Neural-network predictions for materials that may not exist (not simulated directly):

formula; space group; theory; total integrated IR intensity [km/mol]
MgZn2P2; P-3m1, no. 164; ML-r2SCAN; 3190
ZnNbO2(AsO4); P2_1/c, no. 14; ML-r2SCAN; 8947
La2MnO4; Cmce; ML-r2SCAN+U and HSE06; 6105
InAlF6; R-3, no. 148; ML-r2SCAN; 2360
copper strontium tin selenide (SrCu2SnSe4); C222_1, no. 20; ML-r2SCAN+rVV10 and r2SCAN; 1020
RbNa6IrO6; R-3m; ML-r2SCAN and HSE06; 5800
Rb3CdH5; I4/mcm, no. 140; ML-r2SCAN; 10616
Ag2CdSiS4; I-42m, no. 121; ML-r2SCAN+rVV10 and r2SCAN; 2535
AlSbO3; R3m, no. 160; ML-r2SCAN; 4472
RbBiO2; R-3m; ML-r2SCAN; 3204
Mn2PtO6; P-31m; ML-r2SCAN+U and HSE06; 9937
AgNaMg2Si4O10H2; C2/m, no. 12; ML-r2SCAN; 13404